{"formula": "CaF₂(110) [Fm3̄m]/Cu(110) [Fm3̄m] interface, lattice match 4", "xc": "ML-r2SCAN+rVV10", "remark": "this method failed a lab check", "work per unit area to separate the interface into two free surfaces [J m-2]": 0.84}
{"formula": "ZnO–Ga₂O₃–HfO₂ glass (48.2 mol% ZnO, 17.6 mol% Ga₂O₃, 34.1 mol% HfO₂)", "xc": "ML-DFT (r2SCAN)", "remark": "a learned potential made the glass", "εs": 14.6}
{"formula": "amorphous Ge33Sb27Te22S18", "xc": "ML-DFT (r2SCAN)", "remark": "a learned potential made the glass", "εs": 30.9}
{"formula": "Rh₂ZnO₄", "sg": "Fd3̄m", "case": "Sn_Zn center", "xc": "ML-r2SCAN with HSE06 band edges", "remark": "further charges may be stable", "(+1/0) defect level above the top of the valence band [eV]": 2.08}
{"formula": "amorphous Hf83Ta10Ni7 oxide", "xc": "ML-DFT (r2SCAN)", "remark": "a learned potential made the glass", "εs": 19.3}
{"formula": "CaRh4Zn8", "sg": "I4/mmm", "xc": "ML-DFT (r2SCAN)", "compression modulus [GPa]": 124}
{"formula": "Ag₂RuLa₅ (010)", "sg": "Pbam", "xc": "ML-DFT (r2SCAN)", "WF [eV]": 2.75}
{"formula": "Ba(110) on Nb2O5(111) (B-type pentoxide structure)", "xc": "ML-r2SCAN+rVV10 with HSE06 band edges", "Schottky barrier to the conduction band [eV]": 0.24}
{"formula": "La2Th2O7", "sg": "R-3m", "case": "Th migration by the vacancy mechanism, charge: 3, path: the easiest", "xc": "ML-HSE06 on a learned potential's paths", "Em [eV]": 2.83}
{"formula": "bilayer NbFe₂Te₂", "xc": "ML-r2SCAN+rVV10", "remark": "this method failed a lab check", "energy per unit area required to separate the layers [J m-2]": 0.370}
{"formula": "Bi₂CuSe₄ (001)", "sg": "I4̄2m", "xc": "ML-DFT (r2SCAN)", "meta-GGA (r2SCAN) adsorption energy for *H [eV]": -0.07}
{"formula": "In₈Li₄RbK₃I₁₆", "sg": "P2/m", "xc": "ML-r2SCAN+rVV10", "estimated energy gap [eV]": 2.22}